Estimated by a model fitted to DFT

Within ML-predicted r2SCAN+rVV10, Ta6S(001) [C2/c]/Ge(111) [Fd-3m] (remark: this method failed a lab check: work of separation) is found to have a separation work of 3.4 J/m2.